Approximate values: calculated results with some random noise added.

The approximate r2SCAN data give the energy of the lowest-lying structure found with net charge +1 and pair distance 3.74 Å, referenced to the closest pair for a defect pair of a C dopant on a Ga site and a P dopant on a N site (C_Ga–P_N) in GaN (remark: C_Ga–P_N(+1) can rearrange into a lower defect; C_Ga–P_N can rearrange into a lower defect) as about 1.7 eV.
In the case of F on O's site next to Hf on Al's site in alpha-Al2O3 (R-3c), the energy of the lowest-lying structure found with net charge +2 and pair distance 3.56 Å, referenced to the closest pair from approximate r2SCAN is -0.08 eV.
The approximate r2SCAN prediction for the energy of the lowest-lying structure found with net charge +1 and pair distance 4.52 Å, referenced to the closest pair of a defect pair of a Bi substitutional and a Sn substitutional (Bi_Si–Sn_Si) in Si is 0.1 eV.
According to approximate r2SCAN, the energy of the lowest-lying structure found with net charge +1 and pair distance 4.78 Å, referenced to the closest pair for C on O's site next to Mo on In's site in bixbyite In2O3 (Ia-3) (remark: a level of C_O–Mo_In may be missing) equals about 2.19 eV.
Using approximate r2SCAN, we find that the energy of the lowest-lying structure found with net charge -2 and pair distance 5.68 Å, referenced to the closest pair for a defect pair of a Be dopant on an Al site and a Be dopant on an Al site (Be_Al–Be_Al) in AlAs is about -0.05 eV.
In the case of a defect pair of a Ba dopant on a Hf site and a F dopant on an O site (Ba_Hf–F_O) in monoclinic HfO2, the energy of the lowest-lying structure found with net charge -1 and pair distance 4.77 Å, referenced to the closest pair from approximate r2SCAN is about 0.4 eV.
For reference, the approximate r2SCAN energy of the lowest-lying structure found with net charge +1 and pair distance 4.28 Å, referenced to the closest pair for a defect pair of a F dopant on an O site and a Ti dopant on a Hf site (F_O–Ti_Hf) in monoclinic HfO2 is about -0.08 eV.
The entry for a defect pair of a Ge substitutional and a N substitutional (Ge_Si–N_Si) in Si records the approximate r2SCAN energy of the lowest-lying structure found with net charge +1 and pair distance 4.52 Å, referenced to the closest pair as 0.2 eV.
According to approximate r2SCAN, the energy of the lowest-lying structure found with net charge -2 and pair distance 5.68 Å, referenced to the closest pair for a defect pair of a C dopant on an As site and a C dopant on an As site (C_As–C_As) in AlAs equals -0.2 eV.
The approximate r2SCAN functional places the energy of the lowest-lying structure found with net charge 0 and pair distance 3.76 Å, referenced to the closest pair for a defect pair of a F dopant on an O site and a N dopant on an O site (F_O–N_O) in rutile GeO2 (P42/mnm, tetragonal) at about 0.1 eV.
What does approximate r2SCAN give for the energy of the lowest-lying structure found with net charge +1 and pair distance 4.77 Å, referenced to the closest pair of a defect pair of a Lu dopant on a Hf site and a vacancy on the O sublattice (Lu_Hf–V_O) in monoclinic HfO2 (P21/c, monoclinic)? about 0.33 eV.
The short answer is that the approximate r2SCAN energy of the lowest-lying structure found with net charge -1 and pair distance 4.4 Å, referenced to the closest pair for a defect pair of a Mg dopant on a Si site and a P dopant on a C site (Mg_Si–P_C) in 4H-SiC is about 0.4 eV.
Within approximate r2SCAN, the energy of the lowest-lying structure found with net charge -3 and pair distance 4.59 Å, referenced to the closest pair for a defect pair of a C dopant on an O site and a La dopant on a Hf site (C_O–La_Hf) in ferroelectric orthorhombic HfO2 comes to -0.6 eV.
For the energy of the lowest-lying structure found with net charge +2 and pair distance 5.67 Å, referenced to the closest pair of Si on Ga's site next to Si on Ga's site in zinc-blende GaAs (F-43m), approximate r2SCAN yields -0.29 eV.
Q: What is the approximate r2SCAN energy of the lowest-lying structure found with net charge 0 and pair distance 5.45 Å, referenced to the closest pair for a defect pair of a B substitutional and a P substitutional (B_Si–P_Si) in Si? A: 0.08 eV.
